However they are worded, all statements below give machine-learned estimates of the named method's results, not calculations or measurements. Some random noise has been added.

The short answer is that the ML-predicted hybrid DFT (HSE06) binding energy (positive if they attract) (between neutral defects) for the nitrogen–copper complex (N_{i}–Cu_{Si}) in Si is 0.9 eV.
Turning to Cu_i–Nb_i in diamond cubic elemental silicon, the ML-predicted hybrid DFT (HSE06) association energy (energy released on pairing) for neutral defects amounts to 0.7 eV.
System: Se on a host lattice site sitting between the Rh₂Ge film and the Si(001) surface (remark: an idealized interface); functional: ML-predicted DFT (r2SCAN); interface segregation energy (lowest-energy interface site minus semiconductor bulk site): -2.1 eV.
Density functional theory with ML-predicted hybrid DFT (HSE06) puts the complex binding energy for neutral defects (positive = bound) for a defect pair of the Mn interstitial and the Au interstitial in 3C-carborundum (F-43m) at 2.3 eV.
Within ML-predicted DFT (r2SCAN), the relaxed film-substrate work of separation for the TiN(001)/Ni₂B(101) interface after the addition of N at a dose of 6.3e14 cm^-2 (remark: not checked against measurements) comes to about 0.5 J m-2.
The ML-predicted hybrid DFT (HSE06) prediction for the binding energy (neutral pair from neutral constituents, > 0 is attractive) of the complex formed by a Br-for-O substitution and a N-for-O substitution in hexagonal lanthana is 3.68 eV.
With ML-predicted hybrid DFT (HSE06), the E_bind (neutral defects, positive means attraction) for Na on N's site next to Se on O's site in Si2N2O (Cmc21) is about 0.7 eV.
With ML-predicted hybrid DFT (HSE06), the trap binding energy (last interstitial only, all species neutral, positive if trapped) for an extra Co atom between lattice sites added to the vacancy-centred Be3V cluster in diamond cubic Si is about 2.3 eV.
Modelling Na at an interstitial site at the plane of contact between Ti₂Pd and Si(110) (remark: an idealized interface) with ML-predicted DFT (r2SCAN), one finds that the bulk-to-interface segregation energy is -1.60 eV.
Within ML-predicted DFT (r2SCAN), the bulk-to-interface transfer energy (dopant energy at the best interface site minus that in the semiconductor) for a substitutional Ga atom at an interface site in the a-Hf₀.₉Si₀.₁O₁.₄₅N₀.₃₆/SiGe(001) stack (remark: an idealized interface; a learned potential made the glass) comes to about 0.0 eV.
For reference, the ML-predicted DFT (r2SCAN) interface segregation energy (lowest-energy interface site minus semiconductor bulk site) for one Al atom in an interstitial position in the interfacial region of Pt₂Sn₃ (relaxed from COD 1522860)/Si(111) (remark: an idealized interface) is -3.1 eV.
Property: relaxed interfacial work of separation; system: Cr(110) on Ta-terminated tungsten carbide-structured TaN(0001) with S at an areal density of 4.0 nm^-2 where the two meet (remark: not checked against measurements); ML-predicted DFT (r2SCAN) value: 3.65 J m-2.
For an overlayer of Cu(111) on TaSi₂(0001) with a sheet density of 2.5e14 O atoms per cm² at the buried interface (remark: this method has passed no lab check, and failed one on pairs that react), the work of separation at the ML-predicted r2SCAN+rVV10 level of theory is about 2.53 J m-2.
ML-predicted hybrid DFT (HSE06) puts the pair binding energy (neutral defects, positive means attraction) for Sc_Zr-P_Hf in ordered Hf0.5Zr0.5O2 (#7, chemically ordered alloy) at 4.5 eV.
The predicted relaxed interfacial work of separation for the Au(111)/TaSi₂(101̄1) boundary decorated with 1.4e15 S atoms per square centimetre (remark: this method has passed no lab check, and failed one on pairs that react), using ML-predicted r2SCAN+rVV10, is 0.44 J m-2.
Result for Co at an interstitial site at the plane of contact between TaSi₂ and Ge(111) (remark: an idealized interface), ML-predicted DFT (r2SCAN) level, interfacial segregation energy (energy at the preferred interface site, taking the semiconductor interior as zero): -2.89 eV.
Entry for the P-Zr pair (P_S–Zr_Mo) in 2H-MoS2 (P63/mmc): ML-predicted hybrid DFT (HSE06) Eb for neutral pair from neutral constituents (energy released on pairing) = about 0.6 eV.
The ML-predicted hybrid DFT (HSE06) number for the binding energy E_b for neutral pair from neutral constituents (isolated defects minus complex) of Cl on O's site next to interstitial W in cubic Sc2O3 (Ia-3) is about -0.6 eV.
